To the reader: each result here is what a machine-learned model estimates the named functional would give, not a calculation or measurement. Some random noise has been added.

Q: What is the surrogate r2SCAN best-site segregation energy for a single W interstitial at the amorphous Al0.8Y0.2O1.5/Ge(001) interface (remark: an idealized interface; a learned potential made the glass)? A: -2.2 eV.
Within the surrogate r2SCAN approximation, the bulk-to-interface segregation energy for P substituting for Si at the interface that Si(110) forms with W (remark: an idealized interface) takes the value -1.1 eV.
Turning to substitutional Sb at the plane of contact between CaGe (CrB type) and Si(110) (remark: an idealized interface), the surrogate r2SCAN interface segregation energy (lowest-energy interface site minus semiconductor bulk site) amounts to -1.3 eV.
If you need the segregation energy (dopant energy at the best interface site minus that inside the semiconductor) for Sc3Si5 on Ge(001) with Si on the Ge sublattice at the interface (remark: an idealized interface), surrogate r2SCAN gives 0.0 eV.
What does surrogate r2SCAN give for the bulk-to-interface transfer energy (dopant energy at the best interface site minus that in the semiconductor) of substitutional As at an interface site in the amorphous HfO1.22N0.52/SiGe(001) stack (remark: an idealized interface; a learned potential made the glass)? -0.72 eV.
For Se substituting for Si at the boundary between Si(110) and a film of Hf2Au (remark: an idealized interface), the surrogate r2SCAN interface segregation energy (referenced to the dopant inside the semiconductor, negative if the best interface site attracts it) is about -2.3 eV.
Applied to N at an interstitial site at the junction of ScIr and Si(111) (remark: an idealized interface), surrogate r2SCAN gives the segregation energy per dopant atom as -2.5 eV.
With the surrogate r2SCAN functional, the interfacial segregation energy (energy at the preferred interface site, taking the semiconductor interior as zero) for Tl (hcp) on Ge(111) with an interstitial Pd atom at the interface (remark: an idealized interface) works out to -1.1 eV.
The surrogate r2SCAN data give the segregation energy per dopant atom for Te on a host lattice site at the boundary between Si(001) and a film of Y3Au2 (remark: an idealized interface) as about -2.5 eV.
The energy of segregation (dopant at the optimal interface site minus dopant in the semiconductor) for Be at a site normally held by Si at the SiGe(110) face beneath a layer of ErS (relaxed from COD 1527342) (remark: an idealized interface), according to surrogate r2SCAN, is -0.96 eV.
Property: interfacial segregation energy; system: the Al_i defect placed at the HfMo2 (relaxed from COD 1522747)-on-Si(110) interface (remark: an idealized interface); surrogate r2SCAN value: -3.10 eV.
Estimated best-site segregation energy for interstitial Pt at the interface between Ni3Si and SiGe(001) (remark: an idealized interface) (surrogate r2SCAN): -2.6 eV.
The surrogate r2SCAN functional places the segregation energy per dopant atom for the Hf_i defect at an interface site in the V3Si/SiGe(001) stack (remark: an idealized interface) at -3.1 eV.
